Estimates from a network trained on simulations for known or invented materials (not calculations)

ML-DFT-r2SCAN run on SrV3In2Sn9W5 (R-3m, No. 166) finished: plasma frequency ωp = 2.4 eV
ML-DFT-r2SCAN run on SrAgAs4 (P-6m2, No. 187) finished: room-temperature resistivity = 63 uOhm cm
ML-DFT-r2SCAN run on Ba3SrCa2Fe2N8 (P2_12_12_1, No. 19) finished: estimated band-gap energy = 1.0 eV
ML-r²SCAN+rVV10 run on Im-3m Li(110)/R3m BaTiO3(11-20) interface (remark: this method failed a lab check) finished: ideal work of separation (W_sep) = 1.8 J m-2
ML-r²SCAN+rVV10 run on BL Cu3Te2O6Br2 (remark: this method failed a lab check) finished: work of adhesion (Wad) = 0.27 J m-2
ML-DFT-HSE06 run on CsLi3Y2S5 (Cmcm, No. 63), S-on-Y antisite defect (remark: further charges may be stable) finished: acceptor ionization energy (0/1-) = 1.5 eV
ML-r²SCAN with HSE06 band edges run on Nb6C5 on GaP(001) (remark: this method failed a lab check) finished: electron barrier height = 1.0 eV
ML-DFT-r2SCAN run on AlGaN2(0001)/Ni2Ge interface finished: interfacial energy γ = 1.7 J m-2
ML-r²SCAN+rVV10 run on GaTeSe glass (atomic ratio Ga:Te:Se = 25:43:32) (remark: a learned potential made the glass) finished: E_form = -0.3 eV/atom
ML-DFT-HSE06 run on RbBaF3 (Pm-3m, No. 221), interstitial F (remark: further charges may be stable) finished: acceptor ionization energy (0/1-) = 1.5 eV
ML-r²SCAN+rVV10 run on CuZn(110) in contact with LaAlO3(10−10) (remark: this method failed a lab check) finished: separation work = 0.8 J m-2
ML-r²SCAN+rVV10 run on P31c Si3N4(10-10) on Pnma SrNbO3(100) (remark: this method failed a lab check) finished: ideal work of separation (W_sep) = 3.2 J m-2
ML-HSE06+SOC run on GaAs/Al0.4375Ga0.5625As on Si0.375Ge0.625(001) (remark: this method failed a lab check) finished: ΔEc (second layer relative to the first layer) = 0.3 eV
ML-DFT-r2SCAN run on Na3Ge5SbO14 (P321), (0001) surface finished: surface energy σ = 0.9 J m-2
ML-DFT-HSE06 run on BaSi4(PO4)6 (R-3, No. 148), (10-14) facet, from the bulk band edges finished: valence band maximum below the vacuum level = 9.2 eV
ML-r²SCAN+U+rVV10 run on TiSeO4 (P1) finished: estimated band-gap energy = 2.7 eV
ML-HSE06+SOC run on CdMgSe (87.5% Cd)/InPSb (37.5% Sb) interface (substrate: In0.375Al0.625As(110)) (remark: this method failed a lab check) finished: ΔEc (second layer relative to the first layer) = 0.2 eV
ML-r²SCAN with HSE06's shift run on Hf–Al–O–N glass (24.4 at.% Hf, 16.3 at.% Al, 31.4 at.% O and 27.9 at.% N) (remark: a learned potential made the glass; this method failed a lab check) finished: estimated Tauc optical gap = 3.6 eV
ML-DFT-r2SCAN run on Ba4Sr5Ru2O14 (P-3m1, No. 164) (remark: without LO-TO splitting) finished: highest optical phonon frequency at Γ = 701 1/cm
ML-r²SCAN+rVV10 run on TaZr2O (Pnna), (001) surface finished: E_vac − EF = 3.5 eV
ML-r²SCAN+rVV10 run on Os(0001) in contact with AlF3(01−12) (remark: this method failed a lab check) finished: separation work = 0.5 J m-2
ML-r²SCAN+rVV10 run on Ga–Pb–O–N glass (31.7 at.% Ga, 20.3 at.% Pb, 8.2 at.% O and 39.8 at.% N) (remark: a learned potential made the glass) finished: density = 6.7 g/cm^3
ML-r²SCAN with HSE06 band edges run on C5H5CuN4 (Pca21), P on N's site (remark: further charges may be stable) finished: E(1+/0) - E_VBM = 0.2 eV
ML-r²SCAN+rVV10 with HSE06 band edges run on TiAl(101) in contact with β-silicon nitride-structured Si3N4(0001) finished: electron barrier height = 3.5 eV
ML-r²SCAN, over all directions run on ZrSnTe4 (Cmc2_1, No. 36) finished: electron effective mass m* = 0.5 m_0
ML-DFT-r2SCAN run on CaIn2Se4 (R-3m, No. 166) finished: isotopically pure average lattice thermal conductivity at 300 K (r2SCAN, BTE) = 6 W/(m K)
ML-r²SCAN+rVV10 run on SnGeTe glass (atomic ratio Sn:Ge:Te = 7:27:66) (remark: a learned potential made the glass) finished: E_form = 0.0 eV/atom
ML-r²SCAN+rVV10 with HSE06 band edges run on VS2–single-layer BiOBr interface (remark: this method failed a lab check) finished: electron barrier height = 0.8 eV
ML-r²SCAN with HSE06 band edges run on Ga2AsP(001)/ZrGa2 interface (remark: this method failed a lab check) finished: electron barrier height = 0.9 eV
ML-DFT-r2SCAN run on Y17Al12 (I-43m, No. 217), (1 1 0) facet finished: E_vac − EF = 3.4 eV
ML-DFT-r2SCAN run on a-ZrO2–Au3Mn interface (remark: a learned potential made the glass; this method failed a lab check) finished: EWF = 4.6 eV
ML-DD-RSH-CAM run on InAl3As4 (P-43m), Mg on In's site (remark: further charges may be stable) finished: acceptor ionization energy (0/1-) = 0.1 eV